Estimated by a model fitted to DFT

Crystal	Theory	Work of separation per unit area [J/m2]
WSi₂(110) [I4/mmm]/Th(111) [Fm3̄m] interface	ML-predicted r2SCAN+rVV10	3.31